{"compound": "monoclinic Ge2Sb2TeS6", "space_group": "P2_1/c", "method": "ML-r2SCAN+rVV10 and r2SCAN", "stabilisation energy of the hole polaron [meV]": 40}
{"compound": "tetragonal Tl2HgS2", "space_group": "I4/mmm", "method": "ML-r2SCAN+rVV10 and r2SCAN", "stabilisation energy of the hole polaron [meV]": 28}
{"compound": "monoclinic MgI2O6", "space_group": "C2/c", "method": "ML-DFT (r2SCAN)", "stabilisation energy of the hole polaron [meV]": 258}
{"compound": "Ba2SnS4", "space_group": "Pnma", "method": "ML-r2SCAN+rVV10 and r2SCAN", "stabilisation energy of the hole polaron [meV]": 82}
{"compound": "ZrO2S", "space_group": "P21/m", "method": "ML-r2SCAN+rVV10 and r2SCAN", "stabilisation energy of the hole polaron [meV]": 115}
{"compound": "trigonal ordered Hf0.5Zr1.5Se3O", "space_group": "P3m1", "method": "ML-DFT (r2SCAN)", "stabilisation energy of the hole polaron [meV]": 39}
{"compound": "MnN2Br2", "space_group": "C2/m", "method": "ML-DFT (r2SCAN)", "stabilisation energy of the hole polaron [meV]": 129}
{"compound": "rhombohedral Ca3Ga2S6", "space_group": "R-3m", "method": "ML-r2SCAN+rVV10 and r2SCAN", "stabilisation energy of the hole polaron [meV]": 92}